Estimated by a model fitted to DFT

Q: What does estimated r2SCAN+rVV10 give for P-4m2 Si3Ge(112) [diamond structure (110)] on Pnma CaSnO3(100)?
A: The work of separation is 2.45 J/m2.

Q: What does estimated r2SCAN+rVV10 give for Pm-3m Ti3AlC(110) on P42/mnm MnF2(100) (remark: this method failed a lab check: work of separation)?
A: The work of separation is 2.61 J/m2.

Q: What does estimated r2SCAN+rVV10 give for body-centered tetragonal In(001) with a tetragonal Pt₃Ge(101) overlayer?
A: The work of separation is 2.31 J/m2.

Task: estimate the estimated r2SCAN+rVV10 result for Sr(111) in contact with HfC(001) (remark: this method has passed no lab check, and failed one on pairs that react).
Answer: work of separation 1.33 J/m2

Q: What does estimated r2SCAN+rVV10 give for orthorhombic Nb₅B₆(010) with a CsCl-type YbPd(110) overlayer?
A: The work of separation is 2.8 J/m2.

Q: What does estimated r2SCAN+rVV10 give for fcc Pt(110) with a cubic ZrIr₃(100) overlayer?
A: The work of separation is 5.31 J/m2.

Q: What does estimated r2SCAN+rVV10 give for I4/mmm Mn2Au(110) on Pmc21 AlInN2(100) [wurtzite (11-20)] (remark: this method failed a lab check: work of separation)?
A: The work of separation is 2.05 J/m2.

Q: What does estimated r2SCAN+rVV10 give for orthorhombic RuB₂(001) with a tetragonal CuAu(101) overlayer?
A: The work of separation is 3.1 J/m2.

Q: What does estimated r2SCAN+rVV10 give for tetragonal Ca₄As₂O(001) with a hexagonal WN(101̄0) overlayer (remark: this method failed a lab check: work of separation)?
A: The work of separation is 0.91 J/m2.

Q: What does estimated r2SCAN+rVV10 give for hexagonal Hf₅Ge₃(101̄0) with a hexagonal Nb₃S₄(101̄0) overlayer?
A: The work of separation is 2.44 J/m2.

Q: What does estimated r2SCAN+rVV10 give for cubic ZrO₂(110) with a rhombohedral ZnPdF₆(011̄2) overlayer?
A: The work of separation is 1.02 J/m2.

Task: estimate the estimated r2SCAN+rVV10 result for cubic TiIr₃(111) with a hexagonal PdTe(0001) overlayer.
Answer: work of separation 2.92 J/m2

Q: What does estimated r2SCAN+rVV10 give for P63/mmc Ti(10-10) on Fm-3m Ac(100)?
A: The work of separation is 2.36 J/m2.

Q: What does estimated r2SCAN+rVV10 give for Rh(111) in contact with TiSi(210) (remark: this method has passed no lab check, and failed one on pairs that react)?
A: The work of separation is 4.81 J/m2.

Q: What does estimated r2SCAN+rVV10 give for cubic Li₂Se(110) with a tetragonal BaHfN₂(001) overlayer?
A: The work of separation is 0.73 J/m2.

Q: What does estimated r2SCAN+rVV10 give for Pt(001) on Ti-ended Ti5Si3(0001) (Mn5Si3 structure) (remark: this method has passed no lab check, and failed one on pairs that react)?
A: The work of separation is 5.86 J/m2.

Q: What does estimated r2SCAN+rVV10 give for Pb(111) in contact with BaO(001) (remark: this method failed a lab check: a work of adhesion's change between two substrates)?
A: The work of separation is 0.55 J/m2.

Task: estimate the estimated r2SCAN+rVV10 result for tetragonal FeGa₃(001) with a fcc Pt(100) overlayer (remark: this method failed a lab check: work of separation).
Answer: work of separation 4.23 J/m2

Task: estimate the estimated r2SCAN+rVV10 result for trigonal La₂O₃(0001) with an orthorhombic ZrTe₅(010) overlayer (remark: this method failed a lab check: work of separation).
Answer: work of separation 0.32 J/m2

Task: estimate the estimated r2SCAN+rVV10 result for CuZn(110) in contact with Li₂CO₃(001) (remark: this method failed a lab check: a work of adhesion's change between two substrates).
Answer: work of separation 0.39 J/m2

Task: estimate the estimated r2SCAN+rVV10 result for orthorhombic SrZnO₂(100) with a cubic Pd₃Sn(110) overlayer (remark: this method failed a lab check: work of separation).
Answer: work of separation 1.01 J/m2

Task: estimate the estimated r2SCAN+rVV10 result for tetragonal Hf₅Te₄(110) with a cubic AuZn(100) overlayer.
Answer: work of separation 1.43 J/m2

Q: What does estimated r2SCAN+rVV10 give for tetragonal CuAlS₂(103) with a hexagonal Cr₂AlC(0001) overlayer (remark: this method failed a lab check: work of separation)?
A: The work of separation is 2.83 J/m2.

Q: What does estimated r2SCAN+rVV10 give for cubic YMg(100) with a CrB-type NiB(010) overlayer?
A: The work of separation is 2.95 J/m2.